Neural-network predictions for real and hypothetical materials (not simulated directly):

amorphous Ge22Sb5S55Te18
functional: ML-r2SCAN
remark: a learned potential made the glass
low-frequency dielectric constant: 9.7

amorphous Ta80Si14Sr6 oxide
functional: ML-r2SCAN
remark: a learned potential made the glass
low-frequency dielectric constant: 15.5

amorphous Sn42Al20Ag20Hf18 oxide
functional: ML-r2SCAN
remark: a learned potential made the glass
low-frequency dielectric constant: 15.0

amorphous Sn46Ge42Mo12 oxide
functional: ML-r2SCAN
remark: a learned potential made the glass
low-frequency dielectric constant: 10.9

non-crystalline Sn–Ge–As (34 at.% Sn, 28 at.% Ge and 38 at.% As)
functional: ML-r2SCAN
remark: a learned potential made the glass
low-frequency dielectric constant: 28.2

amorphous B96Mo4 oxide
functional: ML-r2SCAN
remark: a learned potential made the glass
low-frequency dielectric constant: 3.81

non-crystalline Si0.603B0.397:H (22 at.% H, ρ = 2.502 g/cm³)
functional: ML-r2SCAN
remark: a learned potential made the glass
low-frequency dielectric constant: 18.8

non-crystalline aluminum titanium tantalum oxide (Ti/(Al+Ti+Ta) = 0.18, Ta/(Al+Ti+Ta) = 0.03)
functional: ML-r2SCAN
remark: a learned potential made the glass
low-frequency dielectric constant: 11.6

non-crystalline Zn–Ga–Se (36 at.% Zn, 16 at.% Ga and 48 at.% Se)
functional: ML-r2SCAN
remark: a learned potential made the glass
low-frequency dielectric constant: 12.6

non-crystalline Sc-Y-O (cation ratio Sc:Y = 96:4)
functional: ML-r2SCAN
remark: a learned potential made the glass
low-frequency dielectric constant: 20.2

non-crystalline tin silicon lead oxide (Si/(Sn+Si+Pb) = 0.16, Pb/(Sn+Si+Pb) = 0.09)
functional: ML-r2SCAN
remark: a learned potential made the glass
low-frequency dielectric constant: 13.5

amorphous Hf30Al29Si22Zr19 oxide
functional: ML-r2SCAN
remark: a learned potential made the glass
low-frequency dielectric constant: 12.5

non-crystalline silicon boron aluminum oxide (B/(Si+B+Al) = 0.34, Al/(Si+B+Al) = 0.31)
functional: ML-r2SCAN
remark: a learned potential made the glass
low-frequency dielectric constant: 4.60

non-crystalline silicon barium boron oxide (Ba/(Si+Ba+B) = 0.31, B/(Si+Ba+B) = 0.21)
functional: ML-r2SCAN
remark: a learned potential made the glass
low-frequency dielectric constant: 7.9

non-crystalline SiZrSrON (28.4 at.% Si, 7.8 at.% Zr, 1.1 at.% Sr, 40.7 at.% O and 21.9 at.% N)
functional: ML-r2SCAN
remark: a learned potential made the glass
low-frequency dielectric constant: 8.7

non-crystalline aluminum tellurium hafnium oxide (Te/(Al+Te+Hf) = 0.33, Hf/(Al+Te+Hf) = 0.09)
functional: ML-r2SCAN
remark: a learned potential made the glass
low-frequency dielectric constant: 12.2

amorphous Si73Ba16Y11 oxynitride with 63% N
functional: ML-r2SCAN
remark: a learned potential made the glass
low-frequency dielectric constant: 10.6

amorphous Sb57Zn43 oxide
functional: ML-r2SCAN
remark: a learned potential made the glass
low-frequency dielectric constant: 14.6

non-crystalline Sn–Fe–Sb–Te (19 at.% Sn, 13 at.% Fe, 50 at.% Sb and 18 at.% Te)
functional: ML-r2SCAN
remark: a learned potential made the glass
low-frequency dielectric constant: 40.1

non-crystalline lead tungsten tellurium oxide (W/(Pb+W+Te) = 0.4, Te/(Pb+W+Te) = 0.13)
functional: ML-r2SCAN
remark: a learned potential made the glass
low-frequency dielectric constant: 18.9

amorphous Hf45Mg39Zr16 oxynitride with 50% N
functional: ML-r2SCAN
remark: a learned potential made the glass
low-frequency dielectric constant: 20.7

amorphous Ti76Hf24 oxynitride with 28% N
functional: ML-r2SCAN
remark: a learned potential made the glass
low-frequency dielectric constant: 31.4

amorphous Si71Al24Li5 oxide
functional: ML-r2SCAN
remark: a learned potential made the glass
low-frequency dielectric constant: 4.62

non-crystalline aluminum sodium oxide (Na/(Al+Na) = 0.22)
functional: ML-r2SCAN
remark: a learned potential made the glass
low-frequency dielectric constant: 7.8